Approximate values from a learned model for real and hypothetical materials (not first-principles results):

Compound & Symmetry & Method & E [GPa] \\
\hline
HfWO6 & No. 148 & ML-DFT-r2SCAN & 133 \\
Mn5Rh6As & No. 71 & ML-DFT-r2SCAN & 240 \\
Au2O3 & No. 114 & ML-r2SCAN+rVV10 & 94 \\
Hf2ON2 & No. 73 & ML-DFT-r2SCAN & 253 \\
Fe8F2Cu & No. 12 & ML-DFT-r2SCAN & 119 \\
Y2AgAuSe4 & P-6m2 & ML-r2SCAN+rVV10 & 27.0 \\
Na2HgSnTe3S & No. 8 & ML-DFT-r2SCAN & 20.3 \\
Y2O2(CLi2) & No. 43 & ML-DFT-r2SCAN & 175 \\